Output of a DFT surrogate for possibly hypothetical materials (not calculations).

When amorphous As65Sb26Te9 is calculated with ML-HSE06 (remark: a learned potential made the glass), the predicted gap without tail states is 1.35 eV.

When rhombohedral FeSiTe₃ in R3̄, rhombohedral (temp. 300 K) is calculated with ML-r2SCAN+rVV10, the isotopically pure lattice thermal conductivity is 4.5 W/(m K).